Compound  Functional  Remark  ΔE$_{form}$ [eV atom⁻¹]
a-Zr$_{0.59}$Si$_{0.41}$O$_{1.24}$N$_{0.51}$  ML-r2SCAN+rVV10  a learned potential made the glass  -2.75
amorphous Ba91Sn9 oxide  ML-r2SCAN+rVV10  a learned potential made the glass  -2.72
amorphous C69Zr22Ti9 at 2.944 g/cm³  ML-r2SCAN+rVV10  a learned potential made the glass  0.11
Ta$_{92}$Al$_{8}$ amorphous alloy (at.%)  ML-r²SCAN  a learned potential made the glass  0.14
a-Sn$_{34}$Si$_{18}$Te$_{48}$ (at.%)  ML-r2SCAN+rVV10  a learned potential made the glass  -0.05
Co$_{85}$Ti$_{10}$Al$_{5}$ amorphous alloy (at.%)  ML-r²SCAN  a learned potential made the glass  0.00
Fe$_{82}$Ni$_{7}$B$_{11}$ amorphous alloy (at.%)  ML-r²SCAN  a learned potential made the glass  0.08
a-(SiO$_{2}$)$_{0.621}$(Ta$_{2}$O$_{5}$)$_{0.149}$(TiO$_{2}$)$_{0.23}$  ML-r2SCAN+rVV10  a learned potential made the glass  -3.03
Fe$_{55}$Co$_{19}$Hf$_{7}$B$_{19}$ amorphous alloy (at.%)  ML-r²SCAN  a learned potential made the glass  -0.02
a-(In$_{2}$O$_{3}$)$_{0.667}$(Ga$_{2}$O$_{3}$)$_{0.185}$(HfO$_{2}$)$_{0.148}$  ML-r2SCAN+rVV10  a learned potential made the glass  -2.00
amorphous Bi59Nb22Ba10Co9 oxide  ML-r2SCAN+rVV10  a learned potential made the glass  -1.95
a-(HfO$_{2}$)$_{0.4}$(ZrO$_{2}$)$_{0.292}$(TiO$_{2}$)$_{0.227}$(B$_{2}$O$_{3}$)$_{0.081}$  ML-r2SCAN+rVV10  a learned potential made the glass  -3.45
a-(BaO)$_{0.543}$(HfO$_{2}$)$_{0.394}$(Y$_{2}$O$_{3}$)$_{0.064}$  ML-r2SCAN+rVV10  a learned potential made the glass  -3.46
amorphous Co43Hf27P30  ML-r²SCAN  a learned potential made the glass  -0.67
a-Ge$_{20}$Te$_{47}$Se$_{8}$S$_{25}$ (at.%)  ML-r2SCAN+rVV10  a learned potential made the glass  -0.06
amorphous Zn88Mg12 oxide  ML-r2SCAN+rVV10  a learned potential made the glass  -1.67
amorphous Si74Ca26 oxynitride with 19% N  ML-r2SCAN+rVV10  a learned potential made the glass  -2.69
a-(SnO$_{2}$)$_{0.68}$(MgO)$_{0.17}$(SiO$_{2}$)$_{0.15}$  ML-r2SCAN+rVV10  a learned potential made the glass  -2.08
a-Ta$_{10}$Sb$_{41}$Se$_{49}$ (at.%)  ML-r2SCAN+rVV10  a learned potential made the glass  -0.26
amorphous Te82Co11Nb4Sr3 oxide  ML-r2SCAN+rVV10  a learned potential made the glass  -1.26
amorphous Y58La37H5 at 2.413 g/cm³  ML-r2SCAN+rVV10  a learned potential made the glass  0.08
a-Mg$_{0.68}$Si$_{0.32}$O$_{0.94}$N$_{0.25}$  ML-r2SCAN+rVV10  a learned potential made the glass  -2.56
Fe$_{68}$B$_{27}$C$_{5}$ amorphous alloy (at.%)  ML-r²SCAN  a learned potential made the glass  0.04
a-Sc$_{79}$B$_{12}$N$_{2}$Te$_{7}$ (at.%, density 3.133 g/cm³)  ML-r2SCAN+rVV10  a learned potential made the glass  -0.06
a-(HfO$_{2}$)$_{0.467}$(TiO$_{2}$)$_{0.446}$(Ta$_{2}$O$_{5}$)$_{0.087}$  ML-r2SCAN+rVV10  a learned potential made the glass  -3.43
amorphous Sc36Sr26Co24Si14 oxide  ML-r2SCAN+rVV10  a learned potential made the glass  -3.14
amorphous Ti60Nb32In8 oxide  ML-r2SCAN+rVV10  a learned potential made the glass  -3.06
amorphous Ge43Ga28Te29  ML-r2SCAN+rVV10  a learned potential made the glass  -0.04
a-(CaO)$_{0.844}$(Nb$_{2}$O$_{5}$)$_{0.156}$  ML-r2SCAN+rVV10  a learned potential made the glass  -3.14
a-Ti$_{39}$Si$_{17}$Se$_{44}$ (at.%)  ML-r2SCAN+rVV10  a learned potential made the glass  -0.82
a-Ge$_{41}$Te$_{17}$S$_{42}$ (at.%)  ML-r2SCAN+rVV10  a learned potential made the glass  -0.14
a-Ge$_{7}$Si$_{29}$Se$_{64}$ (at.%)  ML-r2SCAN+rVV10  a learned potential made the glass  -0.34